Machine-learning estimates for real and hypothetical materials (not first-principles results):

Compound, Symmetry, System, Functional, Remark, Result
a-HfO2–crystalline PtW interface, -, -, ML-DFT-r2SCAN, a learned potential made the glass, rigid work of separation 2.88 J/m²
Rb2CdSiSe4, C2/c, temperature: 300, ML-r²SCAN+rVV10, -, r2SCAN-BTE orientationally averaged lattice thermal conductivity at 300 K in the isotopically pure limit 0.34 W/m·K
NbSbO5, C2/c, -, ML-DFT-r2SCAN, -, εs 30.2
HfZrC2(10-14) slab, R-3m, -, "ML-BEEF-vdW, on RPBE's structures", -, "ΔE_ads of H* (DFT, BEEF-vdW) -0.50 eV"
LaAuSb, Cm, -, ML-r²SCAN+rVV10, -, E_form -1.08 eV per atom
La2AgCu, P2_1/m, -, ML-DFT-r2SCAN, -, bulk elastic modulus 49.6 GPa
In on 4H-SiC(000-1), -, -, ML-DFT-r2SCAN, -, interface energy E_int 1.56 J/m²
SrAu8Zn4, I4/mmm, "Sr–Au exchange defect, charge: 0", ML-DFT-r2SCAN, -, antisite pair formation energy (nearby sites) 2.04 eV
ScAs in contact with 4H-SiC(0001), -, -, ML-r²SCAN with HSE06 band edges, this method failed a lab check, Schottky barrier height for electrons 1.52 eV
junction between Ca0.5Sr0.5HfO3 and Ca0.5Ba0.5SnO3 on a (001) BaSnO3 substrate, -, -, an ML model of a dielectric-dependent hybrid with spin–orbit coupling, this method failed a lab check, VBO (Sr0.5Ca0.5HfO3 − Ba0.5Ca0.5SnO3) 0.17 eV
Sc6OsCu5, Immm, -, ML-DFT-r2SCAN, -, unscreened plasma frequency 4.10 eV
Li4Al20O31, R3, -, ML-DFT-r2SCAN, -, hole effective mass 5.2 m₀